{"formula": "PbGe4O9", "sg": "C2", "xc": "ML-r2SCAN meta-GGA", "largest energy harvesting figure of merit e31,f²/ε [GPa]": 12.68}
{"formula": "Sb6ZnGa", "sg": "P4/mmm", "xc": "ML-r2SCAN meta-GGA", "unscreened Drude plasma frequency ħω_p [eV]": 5.64}
{"formula": "orthorhombic Ni₃Rh₂", "sg": "Cmce, no. 64", "xc": "ML-r2SCAN meta-GGA", "interconnect figure of merit ρλ [×10⁻¹⁶ Ω m²]": 7.5}
{"formula": "monoclinic sodium tetraiodoindate", "sg": "P2₁/c, no. 14", "xc": "ML-r2SCAN+rVV10 shifted to the HSE06 gap", "energy at which direct absorption first reaches 1 per micrometre [eV]": 3.29}
{"formula": "Cu4Au4Al", "sg": "I4/mmm", "xc": "ML-r2SCAN meta-GGA", "localised surface plasmon Q factor (−ε1/ε2) for 633 nm light": 2.30}
{"formula": "Ir₂Si (010)/SnO₂ (110) interface", "xc": "ML-r2SCAN+rVV10", "minimum distance across the interface d_min [Å]": 1.67}
{"formula": "hexagonal CoMn₂Ru", "sg": "P6̄2m, no. 189", "xc": "ML-r2SCAN meta-GGA", "lowest plasmon excitation energy [eV]": 11.4}
{"formula": "rhombohedral AgAuInO₄Sc", "sg": "R3m, no. 160", "xc": "ML-r2SCAN+rVV10", "transverse contraction ratio": 0.387}
{"formula": "monoclinic Ca₄Mg[Fe₄O₆(OH)₆](CO₃)₂", "sg": "C2/m, no. 12", "xc": "ML-r2SCAN+rVV10", "electron effective mass mn* (density of states) [mₑ]": 7.2}
{"formula": "monoclinic MgPtSb₆", "sg": "C2/m, no. 12", "xc": "ML-r2SCAN+rVV10", "interconnect figure of merit ρλ [×10⁻¹⁶ Ω m²]": 29.9}
{"formula": "Al4Ga17Pd3Au6", "sg": "R-3m", "xc": "ML-r2SCAN meta-GGA", "imaginary dielectric function ε2 (interband only) at 2 eV": 26.0}
{"formula": "triclinic La₂MoO₁₂W₂", "sg": "P1̄, no. 2", "xc": "ML-r2SCAN meta-GGA", "frequency of the highest polar LO mode [1/cm]": 1010}
{"formula": "tetragonal Ag₆Al₂Ge", "sg": "P4/mmm, no. 123", "xc": "ML-r2SCAN meta-GGA", "unscreened Drude plasma frequency ħω_p [eV]": 6.73}
{"formula": "orthorhombic Ge₆NiTa₂", "sg": "C222, no. 21", "xc": "ML-r2SCAN meta-GGA", "reflectivity (650 nm) [%]": 58.0}
{"formula": "orthorhombic Ag₂Bi₃La₄Pd", "sg": "C222, no. 21", "xc": "ML-r2SCAN meta-GGA", "lowest plasmon excitation energy [eV]": 11.7}
{"formula": "hexagonal AgAuO₄Sc₂", "sg": "P6̄m2, no. 187", "case": "N(O) center", "xc": "ML-r2SCAN, against HSE06's band edges", "energy separation between the deepest defect level and the nearest band edge [eV]": 0.54}
{"formula": "triclinic Ba₂Ca₃N₆Si₂", "sg": "P1̄, no. 2", "xc": "ML-r2SCAN meta-GGA", "magnetization M [μ_B/atom]": 0.000}
{"formula": "trigonal MgScSe₂", "sg": "P3̄m1, no. 164", "xc": "ML-r2SCAN meta-GGA", "imaginary dielectric function ε2 (interband only) at 0.5 eV": 2.59}
{"formula": "ZnB2Te4", "sg": "I-4", "xc": "ML-DD-r2SCANH with spin-orbit coupling", "excess of the smallest direct bandgap over the fundamental bandgap at the DD-r2SCANH level [eV]": 0.091}
{"formula": "trigonal B₁₆Cd₄Sc₃Sr₆", "sg": "P3̄m1, no. 164", "xc": "ML-r2SCAN meta-GGA", "DOS at EF [per eV per atom]": 0.278}
{"formula": "triclinic B₁₂Cs₁₂Pb₁₂S₃₇", "sg": "P1, no. 1", "xc": "ML-r2SCAN+rVV10", "magnetization M [μ_B/atom]": 0.000}
{"formula": "cubic Cd₂STe", "sg": "P4̄3m, no. 215", "case": "for T = 300 K", "xc": "ML-r2SCAN+rVV10", "lattice thermal conductivity [W m⁻¹ K⁻¹]": 4.3}
{"formula": "triclinic CaMgO₈RaSi₂Sr", "sg": "P1̄, no. 2", "xc": "ML-r2SCAN meta-GGA", "hole DOS effective mass [mₑ]": 9.7}
{"formula": "tetragonal Ca₃Co₂Ge₂RhZn", "sg": "P4̄m2, no. 115", "xc": "ML-r2SCAN meta-GGA", "lowest plasmon excitation energy [eV]": 13.6}